Estimates, from a fitted model

Columns: ML-estimated formation enthalpy [eV/atom]; ML-estimated bulk modulus [GPa]; ML-estimated room-temperature thermal conductivity [W/(m K)]; ML-estimated shear modulus [GPa]
Nb₃Se₅ | -0.99 77 2.25 41
Au₂O₂ | -0.02 82 8.0 22
O₈Sr₃Ta₂ | -3.29 95 1.96 47
V₁₇Se₁₈ | -0.98 90 7.0 51
Cd₃Fe₂Si₃O₁₂ | -2.27 162 4.63 68
LuSi₃ | -0.38 100 24.0 60
Os₃NdS₄ | -0.85 133 5.9 55
LiCo₃ | 0.00 121 51 53
CuH₆O₇Se | -0.96 32.4 2.06 17
InLi₅O₄ | -2.05 86 6.5 56
TbOF | -4.21 140 5.00 70
CsH₂Li (#11) | -0.35 12.3 1.91 10
Mn₂Gd₂O₇ | -2.88 203 4.23 100
Mo3Re7 | 0.03 337 19.4 130
RbCoS₂O₈ | -1.69 36.2 2.68 26
Fe3Br7 | -0.78 17.0 1.94 9